Values estimated by a neural network (not first-principles results):

With ML-r2SCAN+rVV10, from the Fermi surface, we obtain for La9BiTeAuSe6 (space group Imma) a directionally averaged Drude plasma energy of 2.36 eV.
Calculations on La5PtAg2 (space group Pbam) with ML-DFT-r2SCAN yield a ħω_p of 2.18 eV.
Calculations on Y2Nb12Sb3P3C10 (space group F-43m) with ML-DFT-r2SCAN yield a ħω_p of 2.53 eV.
Calculations on Sr6Th4Ga8P5Au6 (space group Pm) with ML-DFT-r2SCAN yield a ħω_p of 2.35 eV.
With ML-DFT-r2SCAN, we obtain for FeRh2Ir8 (space group I-42m) a ħω_p of 3.95 eV.
Calculations on YCoIn5 (space group P-3c1) with ML-DFT-r2SCAN yield a ħω_p of 4.02 eV.
With ML-DFT-r2SCAN, we obtain for ScTiAl12Zn4Cu2 (space group F-43m) a ħω_p of 3.53 eV.
With ML-DFT-r2SCAN, we obtain for Sr3ZnAl3Si2 (space group P-62m) a ħω_p of 3.16 eV.
Calculations on Ba2SrCa2P2 (space group I4/mcm) with ML-DFT-r2SCAN yield a ħω_p of 1.12 eV.
With ML-DFT-r2SCAN, we obtain for HfGeSi (space group I-4m2) a ħω_p of 5.04 eV.
With ML-DFT-r2SCAN, we obtain for Ni21Ga2B6 (space group Fm-3m) a ħω_p of 2.86 eV.
Calculations on RhV4S8 (space group P-1) with ML-DFT-r2SCAN yield a ħω_p of 0.82 eV.
With ML-DFT-r2SCAN, we obtain for Hf5Ta7C8 (space group R3m) a ħω_p of 3.01 eV.
With ML-r2SCAN+rVV10, we obtain for Ca12As5N2 (space group Cm) a ħω_p of 1.02 eV.
With ML-DFT-r2SCAN, we obtain for Mg16Zr21Ti3Nb8N16 (space group C2/m) a ħω_p of 2.27 eV.
Calculations on NaLa2Y (space group R-3m) with ML-DFT-r2SCAN yield an unscreened plasma frequency ωp from the r²SCAN functional of 2.22 eV.